Surrogate-model predictions (not calculations).

ML-r2SCAN+rVV10 predicts that the (001) surface of Ba2HgTe2 [No. 129] has a surface energy of 0.30 J/m2.